Estimates for ideal, clean interfaces

formula, theory, remark, work of separation W_sep [J m-2]
Fm-3m Pd (100) on R-3m KPrO₂ (10-14), surrogate r2SCAN+rVV10, this method failed a lab check: work of separation, 1.2
Fm-3m Ni (100) on C2/m Y₂Si₂O₇ (010), surrogate r2SCAN+rVV10, this method failed a lab check: work of separation, 0.92
Pm-3m MgPd (100) on Pm-3m ScPt (110), surrogate r2SCAN+rVV10, -, 3.12
R-3m Y₂C (10-14) on Pnma SrTa₂O₆ (001), surrogate r2SCAN+rVV10, this method failed a lab check: work of separation, 1.93
R3c BiAlO₃ (11-20) on Ia-3 Dy₂O₃ (110), surrogate r2SCAN+rVV10, -, 2.18
Cmcm InVO₄ (010) on F-43m BP (111)B, surrogate r2SCAN+rVV10, -, 1.42
Pnnm Zr₂Se (110) on P-3m1 Zr₅Te₆ (11-20), surrogate r2SCAN+rVV10, -, 2.28
Pm-3m HfIr₃ (111) on R-3m NiBr₂ (0001), surrogate r2SCAN+rVV10, this method failed a lab check: work of separation, 0.62
interface between Au (001) and Nb₂O₅ (100), surrogate r2SCAN+rVV10, this method failed a lab check: a work of adhesion's change between two substrates, 0.68
interface between TiN (001) and Mo₂N (100), surrogate r2SCAN+rVV10, "this method has passed no lab check, and failed one on pairs that react", 3.54
P63/mmc Pt2B(0001) on Fm-3m SrS(100), surrogate r2SCAN+rVV10, this method failed a lab check: work of separation, 1.35
Cmcm Pd₃S (001) on C2/m HgCdO₂ (11-1), surrogate r2SCAN+rVV10, this method failed a lab check: work of separation, 1.4
I4/mcm TiSb2(112) on P-3m1 TiSe2(0001), surrogate r2SCAN+rVV10, -, 0.56
Pnma PtGe (011) on Pm-3m HoHg (111), surrogate r2SCAN+rVV10, -, 2.78
Fm-3m YN(100) on Pbca ZnSb(100), surrogate r2SCAN+rVV10, -, 0.56
R-3m KYS₂ (0001) on C2/c PrNbO₄ (22-1), surrogate r2SCAN+rVV10, -, 0.28
Fm-3m TaN (100) on Fd-3m Y₂Ti₂O₇ (100), surrogate r2SCAN+rVV10, this method failed a lab check: work of separation, 1.72
Fm-3m ErSb (100) on R3m CsGeI₃ (11-20), surrogate r2SCAN+rVV10, this method failed a lab check: work of separation, 0.38
Cmc2₁ BaMgF₄ (010) on Cmc2₁ K₂S₃ (100), surrogate r2SCAN+rVV10, -, 0.37
Cmcm ZrGe₂ (010) on Fdd2 Ag₂O₃ (010), surrogate r2SCAN+rVV10, this method failed a lab check: work of separation, 8.72
I4/mcm W₂B (211) on P4/nmm LaOF (001), surrogate r2SCAN+rVV10, this method failed a lab check: work of separation, 1.34
P6₃/mmc Os (10-10) on P6₃/mmc V₂AlC (10-10), surrogate r2SCAN+rVV10, -, 3.64
F-43m InAs (110) on F-43m TbNiSb (110), surrogate r2SCAN+rVV10, -, 1.63
Pa-3 PdSb₂ (111) on P6₃/mmc Mg (0001), surrogate r2SCAN+rVV10, -, 1.93
Fd-3m MgSc₂S₄ (110) on Fm-3m K₂Se (110), surrogate r2SCAN+rVV10, -, 0.84
P6₃/mmc Tc (0001) on Fdd2 Au₂O₃ (010), surrogate r2SCAN+rVV10, this method failed a lab check: work of separation, 5.16
P-31m CdAs₂O₆ (10-10) on Fm-3m LuN (100), surrogate r2SCAN+rVV10, -, 2.1
interface between Ce (111) and NbC (110), surrogate r2SCAN+rVV10, "this method has passed no lab check, and failed one on pairs that react", 4.13
Im-3m K (100) on P-3m1 SnS₂ (0001), surrogate r2SCAN+rVV10, this method failed a lab check: work of separation, 0.96
interface between Bi (0001) and corundum-structured Al₂O₃ (01−12), surrogate r2SCAN+rVV10, this method failed a lab check: a work of adhesion's change between two substrates, 0.36
Pbam Ru₅Si₃ (010) on Im-3m W (110), surrogate r2SCAN+rVV10, -, 5.13
Fm-3m TiN (100) on Pm-3m TiRe (111), surrogate r2SCAN+rVV10, -, 3.51